At the ML-r2SCAN+U level, Fe$_{3}$IrLa$_{4}$O$_{12}$ (space group P$\bar{1}$) shows a B$_{0}$ of 177 GPa. At the ML-DFT-r2SCAN level, OsTi$_{6}$Si (space group Pm$\bar{3}$) shows a bulk resistivity at room temperature of 168 μΩ cm. According to ML-DFT-r2SCAN, an Y$_{3}$Au gate electrode on amorphous SiO$_{2}$ (remark: a learned potential made the glass) has an unrelaxed W$_{sep}$ of 3.18 J m⁻². At the ML-DFT-r2SCAN level, ScGa3 (space group P63/mmc) shows a bulk resistivity at room temperature of 16.8 μΩ cm. According to ML-DFT-r2SCAN, GeSi$_{6}$C$_{7}$ (space group P6$_{3}$) has a B$_{0}$ of 223 GPa. According to ML-r2SCAN+rVV10, amorphous HfO$_{2}$–Y$_{2}$O$_{3}$–MgO (88.9 mol% HfO$_{2}$, 5.8 mol% Y$_{2}$O$_{3}$, 5.3 mol% MgO) (remark: a learned potential made the glass) has a Young's modulus of 146 GPa. According to ML-r2SCAN with HSE06 band edges, Si on the Ga site (Si$_{Ga}$) in Ga$_{3}$LuO$_{6}$ (space group P2$_{1}$/c) (optimal growth conditions for forming the defect) (remark: further charges may be stable) has a defect formation energy with E$_{F}$ halfway between the VBM and CBM of -0.59 eV. According to ML-r2SCAN+rVV10 with HSE06 band edges, Fm-3m Ag(111) on P41212 TeO2(100), fit 3 (remark: this method failed a lab check) has a Schottky barrier Φ$_{n}$ of 1.54 eV.